Crystal	Space group	System	Method	Ionization potential [eV]
Co₆HgMoO₁₃	P4̄	(110)-oriented surface, from the bulk band edges	ML-HSE06 hybrid DFT	7.35